Estimates, from a fitted model

Columns: ML-estimated bandgap [eV]; ML-estimated heat of formation [eV/atom]
Cs$_2$SCl$_6$ = 2.74, -1.24
Zn$_{0.6}$Mg$_{0.4}$Te = 2.69, -0.78
Li$_3$N$_{0.96}$C$_{0.04}$ = 2.20, -0.42
Fm$\bar{3}$m K$_{1.8}$Rb$_{0.2}$NaScF$_6$ = 9.11, -3.59
CaFe$_2$Sb$_2$ = 0.11, -0.38
Pr2WN4 = 1.90, -1.28
AgAl$_3$K$_2$S$_6$ = 3.40, -1.36
Pnma Cu$_3$Bi$_6$S$_{10}$I$_{0.9}$Ti$_{0.1}$ = 0.76, -0.38
GdBSb$_{1.94}$Bi$_{0.06}$O$_8$ = 3.31, -2.33
RbAsS2 (Fm-3m, cubic) = 2.35, -0.74
Bi$_3$Na$_3$S$_7$Se = 1.25, -0.67
C0.95N0.05 = 1.81, 0.05
Dy$_3$Te$_2$Li$_3$O$_{12}$ = 4.28, -2.62
BaHSeCl = 4.07, -1.70
P4/nmm LaCu$_{0.3}$Zn$_{0.7}$SO = 2.64, -2.38
AgAlP$_{1.84}$As$_{0.16}$Se$_6$ = 2.10, -0.39